Ga (Fm-3m), dilute Rh solute by ML-r2SCAN -> heat of solution from its element -1.31 eV